| formula | space group | system | method | remark | result |
|---|---|---|---|---|---|
| amorphous Zr89Si11 oxide | - | - | ML-r2SCAN with HSE06's shift | a learned potential made the glass; this method failed a lab check | estimated Tauc gap 5.15 eV |
| CsCdAlF6 | Imma | - | ML-r²SCAN | - | mean electron effective mass 0.59 electron masses |
| interface of β-(Al0.125Ga0.875)2O3 with β-(In0.25Ga0.75)2O3 on β-AlIn0.25Ga0.75O3(−201) | - | - | an ML model of a dielectric-dependent hybrid + SOC | this method failed a lab check | hole barrier from the first layer into the second -0.36 eV |
| tetragonal LiFe(O2)2 | P4_2/n, no. 86 | - | ML-r2SCAN+U | - | hole mass 10.6 m_e |
| Sr2ZnWO6 | I4/m | - | ML-r²SCAN | without LO-TO splitting | highest zone-center phonon frequency 839 cm⁻¹ |
| tetragonal Mg3TaPd12 | P4/mmm, no. 123 | - | ML-r²SCAN | - | shear modulus 56 GPa |
| Zr2Se5S | Pm | - | ML-r2SCAN+rVV10 | - | formation energy -1.27 eV per atom |
| triclinic Co(ThH4N2Se)2(SeThN)2 | P-1, no. 2 | - | ML-HSE06 | - | electronic permittivity 5.53 |
| monoclinic Cs5KH6 | C2, no. 5 | - | ML-r2SCAN+rVV10 | - | shear modulus 6.5 GPa |
| a-Mg0.9Lu0.1O1.05 gate dielectric on GaN | - | - | ML-r2SCAN with hybrid band edges | a learned potential made the glass; this method failed a lab check | electron barrier 0.92 eV |
| triclinic Cu2Mg7O9 | P-1, no. 2 | - | ML-r²SCAN | - | bulk modulus 163 GPa |
| tetragonal ordered ZnTe0.25Se0.75(100) slab | I-42m, no. 121 | - | ML-r²SCAN | - | ionization potential 5.77 eV |
| tetragonal Hf3Si4Se2 | I4/mmm, no. 139 | neutral V(Si), Si-rich | ML-r2SCAN+rVV10 | - | formation energy 1.59 eV |
| tetragonal AgGa3As2Te2 | P-4m2, no. 115 | Te(As), in the growth that favours it most | ML-r2SCAN with HSE06 band edges | further charges may be stable | formation energy with Fermi level in mid gap 0.58 eV |
| amorphous Ca75Mg11Y14 | - | - | ML-r²SCAN | a learned potential made the glass | formation energy 0.08 eV/atom |
| MgNi on a-SiO2 | - | - | ML-r²SCAN | a learned potential made the glass | unrelaxed work of separation 1.05 J/m² |